Compound; Space group; Theory; Unscreened plasma energy (minimum over polarisation directions) [eV]
Sn2VRh9; P4/mmm; ML-r2SCAN; 3.5
Ge5 Te7; P3̄m1, no. 164; ML-r2SCAN+rVV10; 2.4
Fe5Pt3O; P63/mcm; ML-r2SCAN; 3.2
Cr1 Cu1 S4 V1; Imma, no. 74; ML-r2SCAN; 1.4
CaTi4Pt5; P4/mmm; ML-r2SCAN; 2.6
Mo2 Ni1 Si3; Fmmm, no. 69; ML-r2SCAN; 2.0
Rh2 Si1 Y2; C2/c, no. 15; ML-r2SCAN; 2.3
Al3 Bi5 Fe30 Hf2; P4/mmm, no. 123; ML-r2SCAN; 2.5
As2 Hf1 Pd7; I4/mmm, no. 139; ML-r2SCAN+rVV10; 3.1
Ge4 Ir2 Mg2 Pt2 Te1; R3̄m, no. 166; ML-r2SCAN; 2.6
Ag1 As2 Ca1 Zn1; P3m1, no. 156; ML-r2SCAN; 2.9
Bi4 La2 Pt1 Rh1; Amm2, no. 38; ML-r2SCAN+rVV10; 2.2